Estimates from a network trained on simulations for known or invented materials (not simulated directly):

crystal	symmetry	method	remark	result
a-Si$_{0.48}$La$_{0.47}$Ta$_{0.05}$O$_{1.28}$N$_{0.34}$	-	an ML model of a learned potential	-	density 4.95 g/cm³
monoclinic PbSnAt$_{4}$	P2/m, #10	ML-r2SCAN+rVV10	-	formation energy -0.46 eV per atom
bilayer HfNBr (group 59)	-	ML-r2SCAN+rVV10	this method failed a lab check	work of separation 0.254 J/m²
cubic ZnS(110) with a cubic InP(110) overlayer	-	ML-r2SCAN+rVV10 with HSE06 band edges	-	valence offset (film less substrate) 0.96 eV